1L GaSe/Cu$_3$Au (111) interface by ML-r²SCAN+rVV10 with HSE06 band edges (remark: this method failed a lab check) => barrier height Φ$_{Bn}$ 0.77 eV
1L ZrS$_2$/HfSiS interface by ML-r²SCAN+rVV10 with HSE06 band edges (remark: this method failed a lab check) => barrier height Φ$_{Bn}$ 0.26 eV
1L GeSe/Zr (0001) interface by ML-r²SCAN+rVV10 with HSE06 band edges (remark: this method failed a lab check) => barrier height Φ$_{Bn}$ 1.13 eV
1L BiOCl/W (100) interface by ML-r²SCAN+rVV10 with HSE06 band edges (remark: this method failed a lab check) => barrier height Φ$_{Bn}$ -0.59 eV
monolayer HfS2 on Fe(110) by ML-r²SCAN+rVV10 with HSE06 band edges (remark: this method failed a lab check) => barrier height Φ$_{Bn}$ 0.35 eV
1L GaS/Co (10$\bar{1}$0) interface by ML-r²SCAN+rVV10 with HSE06 band edges (remark: this method failed a lab check) => barrier height Φ$_{Bn}$ 0.66 eV
1L antimonene/Nb$_2$CS$_2$ interface by ML-r²SCAN+rVV10 with HSE06 band edges (remark: this method failed a lab check) => barrier height Φ$_{Bn}$ 1.59 eV
monolayer TiS3 on NbN(100) by ML-r²SCAN+rVV10 with HSE06 band edges (remark: this method failed a lab check) => barrier height Φ$_{Bn}$ 0.08 eV
monolayer HfS2 on HfN(100) by ML-r²SCAN+rVV10 with HSE06 band edges (remark: this method failed a lab check) => barrier height Φ$_{Bn}$ 0.22 eV
monolayer SnS on HfN(100) by ML-r²SCAN+rVV10 with HSE06 band edges (remark: this method failed a lab check) => barrier height Φ$_{Bn}$ 0.52 eV
1L BiOBr/Al (110) interface by ML-r²SCAN+rVV10 with HSE06 band edges (remark: this method failed a lab check) => barrier height Φ$_{Bn}$ -0.51 eV
1L WSe$_2$/VS$_2$ interface by ML-r²SCAN+rVV10 with HSE06 band edges (remark: this method failed a lab check) => barrier height Φ$_{Bn}$ 1.75 eV